Estimates for ideal, clean interfaces

compound  method  remark  work of separation [J/m²]
bcc Cs(110)/rhombohedral SrCN₂(11-20)  ML-predicted r²SCAN+rVV10  this method failed a lab check: work of separation  0.5
tetragonal Ni₂B(211)/rutile IrO₂(101)  ML-predicted r²SCAN+rVV10  -  2.9
tetragonal AgGaSe₂(101)/monoclinic AlWO₄(20-1)  ML-predicted r²SCAN+rVV10  -  0.7
β′-NbRu(111)/L10 MnPt(110)  ML-predicted r²SCAN+rVV10  -  4.1